Machine-learning estimates, not calculations

InSe(0001) [P$\bar{6}$m2]/YVO$_4$(100) by ML-r²SCAN+rVV10 => ideal work of separation 0.28 J/m2
Rh$_2$P(111)/LaSn$_3$(100) by ML-r²SCAN+rVV10 => ideal work of separation 2.52 J/m2
Pm-3m ScPd3(100) on Pm-3m Sr3SnO(100) by ML-r²SCAN+rVV10 => ideal work of separation 2.13 J/m2
Sr$_4$As$_2$O(101)/AlPO$_4$(0001) by ML-r²SCAN+rVV10 => ideal work of separation 1.93 J/m2